Approximate values from a learned model for possibly hypothetical materials (not simulated directly):

formula  space group  functional  elastic shear modulus [GPa]
Ba2ThGe2Se4S6  No. 55  ML-r²SCAN+rVV10  20.2